Surrogate-model predictions

Crystal & Method & Remark & Work of interfacial separation [J m-2] \\
\hline
Pm-3m Cu3Au(110) on R-3m NaInS2(10-14) & surrogate r2SCAN+rVV10 & this method failed a lab check: work of separation & 1.32 \\
cubic PtSn₂ (111) deposited on orthorhombic InS (100) & surrogate r2SCAN+rVV10 & this method failed a lab check: work of separation & 0.46 \\
marcasite-type NiSb₂ (010) deposited on fcc Ag (111) & surrogate r2SCAN+rVV10 & - & 1.4 \\
hexagonal Pd₂Si (0001) deposited on cubic YH₂ (111) & surrogate r2SCAN+rVV10 & - & 2.63 \\
hexagonal ZrNi₃ (10-10) deposited on CsCl-type LiTl (110) & surrogate r2SCAN+rVV10 & - & 2.36 \\
rock-salt TbAs (100) deposited on cubic C (111) & surrogate r2SCAN+rVV10 & this method failed a lab check: work of separation & 2.89 \\
α-V₃S (100) deposited on hexagonal Tb (0001) & surrogate r2SCAN+rVV10 & - & 3.33 \\
cubic Ge (111) deposited on rhombohedral La₄Ti₃O₁₂ (01-12) & surrogate r2SCAN+rVV10 & - & 1.07 \\